ML estimates for materials that may not exist:

Calculations on LaMnNiHgF12 (Cmcm, #63) with ML-hybrid DFT (HSE06) yield an estimated band-gap energy of 2.36 eV.
Calculations on SrMgHCl2F (P4/nmm, #129) with ML-hybrid DFT (HSE06) yield an estimated band-gap energy of 6.08 eV.
Calculations on LuYV2O8 (I-4m2, #119) with ML-DD-RSH-CAM with spin-orbit coupling yield an estimated band-gap energy of 5.91 eV.
Calculations on LiHg2GaO4 (I-4, #82) with ML-hybrid DFT (HSE06) yield an estimated band-gap energy of 1.18 eV.